A fitted model's guesses for possibly hypothetical materials:

Calculations on tetragonal Ba3SiO5(001)/cubic PbTe(100) with ML-r2SCAN+rVV10 yield a dipole potential step across the interface of -2.4 eV.
With ML-r2SCAN meta-GGA, we obtain for ZrCo4Zn2Al (P4/mmm) a ν of 0.25.
With ML-r2SCAN meta-GGA, we obtain for YTeO4Cl (C2/m) a phonon contribution to the Helmholtz free energy (T = 100 K) of 56 meV per atom.
Calculations on KZnP3O9 (R3) with ML-r2SCAN meta-GGA yield an energy separation between the two lowest conduction bands of 1.9 eV.
With ML-r2SCAN meta-GGA, we obtain for Hf3Mn2In (P4/mmm) a plasmonic quality factor −ε1/ε2 at 633 nm of 0.0.
Calculations on Y5Te (Cm) with ML-r2SCAN meta-GGA yield a ρλ product along the least favorable axis of 111 ×10⁻¹⁶ Ω m².
Calculations on V3Rh (Cmcm) with ML-r2SCAN meta-GGA yield a R_min at the reflectivity dip of 58 %.
Calculations on chalcopyrite CaGeN2(001)/cubic BP(100) with ML-r2SCAN+rVV10 yield a dipole potential step across the interface of -2.0 eV.
With ML-r2SCAN meta-GGA, we obtain for Ta2Au3Zn (P4mm) a DOS(EF) of 0.49 per eV per atom.
Calculations on Zr3Rh2In (P4/mmm) with ML-r2SCAN meta-GGA yield a transverse acoustic velocity of 2.2 km/s.
With ML-r2SCAN+rVV10, we obtain for the CuAu(101)–PdSi(111) interface an interfacial separation of 1.7 Å.
With ML-r2SCAN meta-GGA, we obtain for Ca2Mg3Zn4 (Cmce) an ε2 at 5 eV excluding the intraband (Drude) term of 3.0.